Rough figures, taken from calculations and perturbed at random.

Our approximate r2SCAN meta-GGA estimate of the migration energy barrier Em parallel to the (0 0 1) plane for vacancy-mediated oxygen diffusion on the silicon sublattice in 4H-SiC (net charge 0, unpaired electrons: 2) (remark: In r2SCAN the search met a form with two or more host atoms on other elements' sites, 5.6 eV under the path's top; The r2SCAN search in 96 sites also met a path whose top is at only about 6.6 eV; If the spin changes on the way, to 0 unpaired electrons, the barrier in r2SCAN could be as low as 5.44 eV; If the spin changes on the way, to 0 unpaired electrons, the barrier in HSE06 could be as low as 5.82 eV, or lower if opposite spins part; In r2SCAN, in the smaller cell, this record's own spin lies at only 6.23 eV at the highest saddle of the path with 0 unpaired electrons) is 7.44 eV.
Result for B in place of Ge or Si at the interface of Ge on Si0.25Ge0.75(001) (1.59×10¹⁴ per cm²) (remark: the alloy is an ordered stand-in), approximate HSE06 hybrid DFT level, E_seg (from bulk Ge): 0.01 eV.
The predicted complex binding energy (positive means attraction) for neutral defects for sulfur substituting for nitrogen adjacent to magnesium substituting for gallium in GaN, using approximate HSE06 hybrid DFT, is about 3.69 eV.
For Mg0.25Cd0.75Te/CdTe0.875S0.125, (001) orientation, at the in-plane lattice constant of CdTe, we find the approximate HSE06 + spin-orbit coupling VBM of the first layer relative to the second layer to be about -0.3 eV.
The migration energy barrier Em parallel to the (0 0 1) plane for interstitial zinc diffusion in wurtzite BeO (net charge 0), according to approximate HSE06 hybrid DFT, is about 1.66 eV.
Applied to phosphorus substituted for nitrogen at the interface of In0.25Ga0.75N grown on GaN(0001) (sheet concentration of 2.85×10¹⁴ atoms/cm²), approximate HSE06 hybrid DFT gives the impurity energy difference (In0.25Ga0.75N bulk minus GaN bulk) as about -0.43 eV.
This section concerns the CrN(100)/TiO2(100) [P4_2/mnm] heterojunction, whose VBM of the film relative to the substrate in approximate r²SCAN+rVV10 with HSE06 band edges is 2.02 eV.
The predicted migration barrier for 3D diffusion for interstitial ruthenium diffusion in anatase TiO2 (doubly positive), using approximate HSE06 hybrid DFT, is about 2.51 eV.
Question: For carbon substituting for arsenic adjacent to carbon substituting for arsenic in GaAs, what is the complex binding energy (positive means attraction) for Fermi energy at mid-gap in approximate HSE06 hybrid DFT? Answer: -0.7 eV.
For Cu_i at the Ge/Si0.25Ge0.75(001) heterointerface (sheet concentration of 1.59×10¹⁴ atoms/cm²) (remark: another sort of site lies lower; the alloy is an ordered stand-in), approximate HSE06 hybrid DFT gives the E_seg (from bulk Ge) as -0.06 eV.
Applied to an aluminum vacancy adjacent to magnesium substituting for aluminum in alpha-Al2O3 (R-3c) (remark: Mg_Al–v_Al(0) can rearrange into a lower defect; Mg_Al–v_Al can rearrange into a lower defect; v_Al can rearrange into a lower defect), approximate HSE06 hybrid DFT gives the complex binding energy (positive means attraction) for neutral defects as about 0.95 eV.
Estimated band line-up shift (GaP minus Si) for GaP on Si(001) with Pb incorporated on Si sites at the interface (sheet concentration of 1.69×10¹⁴ atoms/cm²) (approximate r2SCAN meta-GGA): 0.12 eV.
According to approximate r2SCAN meta-GGA, the migration barrier for 3D diffusion for interstitial sulfur diffusion in Si (net charge 0) equals about 1.2 eV.
